Approximate values from a learned model (not calculations):

Task: estimate the ML-RPBE result for the (5 1 -2) surface plane of Au<sub>5</sub>Cu<sub>5</sub>GeSbSe<sub>12</sub> (Cm).
Answer: DFT (RPBE) adsorption energy for S* 0.4 eV